Estimated by a model fitted to DFT

## Pm-3m TmIn3(100) on Fm-3m Au(100)
surrogate r2SCAN+rVV10 results
work of separation: 2.6 J m-2

## rhombohedral NaHoS2 (10-14)/trigonal SiO2 (10-10) junction
surrogate r2SCAN+rVV10 results
work of separation: 1.5 J m-2

## orthorhombic BaAg2 (112)/perovskite SrBiO3 (10-1) junction
surrogate r2SCAN+rVV10 results
remark: this method failed a lab check: work of separation
work of separation: 2.1 J m-2

## orthorhombic YSi (010)/marcasite-type NiSb2 (101) junction
surrogate r2SCAN+rVV10 results
work of separation: 1.9 J m-2